ML-DFT-r2SCAN predicts that WAu3Zn2 (P4/mmm) has a plasma frequency ωp of 6.63 eV.